# Properties predicted by machine learning (not simulated directly)

Formula; Symmetry; Theory; Bulk over shear modulus
Mn(C3H6O)2(SeCN)2; P-1; ML-r²SCAN+rVV10; 2.17
Ra9As4S15; R3m; ML-r²SCAN+rVV10; 2.14
Ir6TlAlLa12Na7; Pmm2; ML-r2SCAN; 2.20
CuRbO; Cmcm; ML-r²SCAN+rVV10; 2.70
CoZn2; I4/mmm; ML-r2SCAN; 2.28
Ru2Sc3Ge3; Cmcm; ML-r2SCAN; 1.94
ScHf5N6; C2/m; ML-r2SCAN; 1.56
Gd4Mo3W3O24; Cm; ML-r²SCAN+U; 1.99